# Neural-network predictions for materials that may not exist (not calculations)

* cubic Ag3Ta2Al18 (No. 227): ML-r2SCAN meta-GGA phonon contribution to the Helmholtz free energy (T = 600 K) -115 meV atom⁻¹